According to ML-r²SCAN, NaTaW2ON4 (space group No. 188) has an energy of formation of -1.13 eV/atom.
According to ML-r²SCAN+rVV10 with HSE06 band edges, the orthorhombic NdScO3 (001)/tetragonal CuAlS2 (110) heterojunction (remark: 4f levels left out) has a valence offset (film less substrate) of -1.94 eV.